Q: What does ML-r²SCAN with HSE06's shift give for amorphous Ge22W18Na14Se46 (remark: a learned potential made the glass; this method failed a lab check)?
A: The estimated Tauc gap is 1.6 eV.

Task: estimate the ML-r²SCAN with HSE06 band edges result for Ta2Si on c-BN(001) (remark: this method failed a lab check).
Answer: electron barrier 3.0 eV

Q: What does ML-DFT (r2SCAN) give for NbRu on amorphous SiO2 (remark: a learned potential made the glass)?
A: The unrelaxed work of separation is 1.7 J/m².

Q: What does ML-r²SCAN+rVV10 with HSE06 band edges give for P6/mmm LaGa2(10-11) on F-43m GaP(110) (remark: this method failed a lab check)?
A: The electron barrier is 1.2 eV.

Task: estimate the ML-hybrid DFT (HSE06) result for Zr3LaF15 (R3m).
Answer: electronic permittivity 2.3

Task: estimate the ML-r²SCAN+U result for TiNi3O5 (Cm).
Answer: electron effective mass 4 electron masses

Task: estimate the ML-r²SCAN+rVV10 result for 1L-GaSe supported on Rh (100).
Answer: unrelaxed work of separation 1.3 J/m²

Q: What does ML-DFT (r2SCAN) give for the Ce–La exchange defect in CeLaN2 (R-3m) (charge: 0)?
A: The energy to exchange two nearby atoms is -0.1 eV.